Neural-network predictions (not simulated directly):

At the ML model of a dielectric-dependent hybrid+SOC level, the β-Ga2O3/β-AlGaO3 heterojunction, coherently strained to (−201)-oriented β-Al1.25In0.5Ga0.25O3 (remark: this method failed a lab check) shows a VBM of β-Ga2O3 relative to β-AlGaO3 of 0.16 eV.
At the ML model of a dielectric-dependent hybrid+SOC level, the β-Al1.25In0.25Ga0.5O3/β-Ga1.5Al0.5O3 heterojunction, coherently strained to (001)-oriented β-Al0.75In0.5Ga0.75O3 (remark: this method failed a lab check) shows a VBM of β-Al1.25In0.25Ga0.5O3 relative to β-Al0.5Ga1.5O3 of -0.26 eV.
At the ML model of a dielectric-dependent hybrid+SOC level, the SrTi0.5Zr0.5O3/lead metastannate heterojunction, coherently strained to (001)-oriented SrTiO3 (remark: this method failed a lab check) shows a VBM of SrZr0.5Ti0.5O3 relative to PbSnO3 of -0.76 eV.
According to an ML model of a dielectric-dependent hybrid+SOC, the silver tantalate/strontium stannate heterojunction, coherently strained to (001)-oriented SrZr0.5Sn0.5O3 (remark: this method failed a lab check) has a VBM of AgTaO3 relative to SrSnO3 of 1.09 eV.